Surrogate-model predictions for known or invented materials (not calculations):

| compound | space group | functional | remark | result |
|---|---|---|---|---|
| monoclinic dicobalt boride | C2/m, no. 12 | ML-DFT-r2SCAN | - | elastic constant C13 174 GPa |
| YSc3Co7Ge | P6/mmm | ML-DFT-r2SCAN | probably metallic, and in good metals electrons carry most of the heat | κph,min 0.96 W/(m·K) |